Estimated by a model fitted to DFT

{"formula": "P63/mmc NiAs(10-10) on Pm-3m HfRu(110)", "xc": "ML-estimated r2SCAN+rVV10", "ideal work of separation (W_sep) [J/m²]": 2.9}
{"formula": "orthorhombic La2TiO5(100) with a tetragonal Pt2Si(100) overlayer", "xc": "ML-estimated r2SCAN+rVV10", "remark": "this method failed a lab check: work of separation", "ideal work of separation (W_sep) [J/m²]": 1.7}
{"formula": "B3 BeTe(110) with a pyrochlore Lu2Sn2O7(110) overlayer", "xc": "ML-estimated r2SCAN+rVV10", "ideal work of separation (W_sep) [J/m²]": 0.7}
{"formula": "cubic LaN(100) with a rhombohedral double perovskite Ba2BiSbO6(01-12) overlayer", "xc": "ML-estimated r2SCAN+rVV10", "ideal work of separation (W_sep) [J/m²]": 0.6}
{"formula": "hexagonal Nb2AlC(0001) with a hexagonal NdGa2(0001) overlayer", "xc": "ML-estimated r2SCAN+rVV10", "ideal work of separation (W_sep) [J/m²]": 3.7}
{"formula": "Fm-3m Ag(100) on P-1 Fe3Al2Si3(001)", "xc": "ML-estimated r2SCAN+rVV10", "remark": "this method failed a lab check: work of separation", "ideal work of separation (W_sep) [J/m²]": 2.3}
{"formula": "orthorhombic PbCl2(100) with a tetragonal SnF4(001) overlayer", "xc": "ML-estimated r2SCAN+rVV10", "ideal work of separation (W_sep) [J/m²]": 0.2}
{"formula": "cubic Ca(100) with a body-centered cubic K(100) overlayer", "xc": "ML-estimated r2SCAN+rVV10", "ideal work of separation (W_sep) [J/m²]": 0.4}